Calculated results with some random noise added

Crystal	System	Method	Remark	Binding energy Eb for neutral defects (energy released on pairing) [eV]
monoclinic hafnium oxide	Lu_Hf-Lu_Hf associate	approximate HSE06	the host may rearrange around Lu_Hf–Lu_Hf(0)	0.61